Estimates for ideal, clean interfaces

Compound  Theory  Remark  Interface separation energy [J m-2]
CoAl (100) (Pm-3m)/RbYS2 (11-20) (R-3m)  ML-predicted r²SCAN+rVV10  this method failed a lab check: work of separation  1.88